A fitted model's guesses for materials that may not exist (not first-principles results):

When a (100)-oriented surface of Ge<sub>7</sub>SbSe<sub>20</sub> (Cm) is calculated with ML-r²SCAN+rVV10, the surface formation energy is 0.15 J/m2.
When a-SbTeS (atomic ratio Sb:Te:S = 54:24:22) is calculated with ML-r²SCAN+rVV10 (remark: a learned potential made the glass), the E is 23.4 GPa.